Estimated by a model fitted to DFT

Crystal	Space group	Case	Method	Remark	Result
3C-SiC	F-43m	vacancy-assisted diffusion of substitutional N on Si sites, charge state -1	ML-predicted r2SCAN	-	migration barrier 5.82 eV
sinoite (Si2N2O)	-	F-for-N substitution next to a Ti-for-Si substitution	estimated HSE06	shallow levels aren't counted	trap level Et − Ev (2−/3−) 6.12 eV
zircon-type ZrSiO4	I41/amd	interstitial Sr diffusion, charge state +2	ML-r2SCAN	-	migration barrier 0.43 eV
HfO2	Pca21	La-for-Hf substitution next to a Te-for-O substitution	ML-HSE06	shallow levels aren't counted	trap level Et − Ev (+/−) 2.2 eV
ordered Hf0.5Zr0.5O2	Pc	Ga-for-O substitution next to an interstitial Co atom, an ordered alloy	estimated HSE06	shallow levels aren't counted	trap level Et − Ev (7+/6+) 1.88 eV
zinc-blende GaP	F-43m	In on Ga's site next to Si on Ga's site	ML-predicted HSE06	-	binding energy of the complex (In_Ga^{×} + Si_Ga^{•} ⇌ (In_Ga-Si_Ga)^{•}, energy cost of separating the pair) 0.05 eV
fluorite-type CaF2	Fm-3m	interstitial Pt diffusion, charge state +2	ML-r2SCAN	-	migration barrier 2.09 eV
monoclinic ZrO2	P21/c	F on O's site next to interstitial N	ML-estimated HSE06	-	binding energy of the complex (neutral defects, energy cost of separating the pair) 3 eV
bulk 2H-WSe2	P63/mmc	interstitial Ni diffusion, charge state +1	estimated HSE06	-	migration barrier 0.89 eV
InGaZnO4	P2/m	vacant In site next to an interstitial Fe atom, an ordered alloy	estimated HSE06	-	binding energy of the complex (EF at the CBM, energy cost of separating the pair) 3.12 eV
anatase TiO2	I41/amd	F-for-O substitution next to a W-for-Ti substitution	ML-estimated HSE06	shallow levels aren't counted	trap level Et − Ev (2+/+) 3.42 eV
cubic Sc2O3	-	Mo-for-Sc substitution next to a S-for-O substitution	surrogate HSE06	-	binding energy of the complex (Mo_Sc′′ + S_O′ ⇌ (Mo_Sc-S_O)′′′, energy cost of separating the pair) 1.18 eV